Task: estimate the ML-r2SCAN with HSE06 band edges result for substitutional As on the Ge site in orthoenstatite-type MgGeO3 (remark: further charges may be stable).
Answer: E(-/0) - E_VBM 3.9 eV

Q: What does ML-DFT-HSE06 give for a N antisite on the Mg site in orthorhombic Mg4SiN4 (No. 63) (remark: further charges may be stable)?
A: The E(-/0) - E_VBM is 1.8 eV.

Q: What does ML-DFT-HSE06 give for Au on Ge's site in Ge (Fd-3m) (remark: further charges may be stable)?
A: The E(-/0) - E_VBM is 0.3 eV.

Task: estimate the ML-r2SCAN+rVV10 with HSE06 band edges result for substitutional N on the S site in orthorhombic Cd3SeS2 (No. 43) (remark: further charges may be stable).
Answer: E(-/0) - E_VBM 0.5 eV

Task: estimate the ML-DD-RSH-CAM result for Br vacancy in KRb3Be4Ag4Br16 (P21/m) (remark: further charges may be stable).
Answer: E(-/0) - E_VBM 4.4 eV

Task: estimate the ML-r2SCAN with HSE06 band edges result for substitutional Li on the Hg site in orthorhombic InHg2CuS4 (No. 31) (remark: further charges may be stable).
Answer: E(-/0) - E_VBM 0.0 eV

Task: estimate the ML-r2SCAN with HSE06 band edges result for substitutional Be on the B site in monoclinic Al7BN8 (No. 8) (remark: further charges may be stable).
Answer: E(-/0) - E_VBM 1.0 eV

Task: estimate the ML-r2SCAN+rVV10 with HSE06 band edges result for Li vacancy in Li2Al6Te3As2Se4 (C2) (remark: further charges may be stable).
Answer: E(-/0) - E_VBM 0.6 eV